For CdBaSiO4: ML-estimated band gap ≈ 4.43 eV